crystal; space group; method; resistivity times mean free path along worst axis [×10⁻¹⁶ Ω m²]
Hf2Mg3Ta2; Cmmm, orthorhombic; ML-r²SCAN; 33.5
EuCrPb; Pnma; ML-r²SCAN; 79
Mg3BeY2; Pmm2, orthorhombic; ML-r²SCAN; 19.3
Ga8Pt3Ca3; C2/m, monoclinic; ML-r²SCAN; 42.2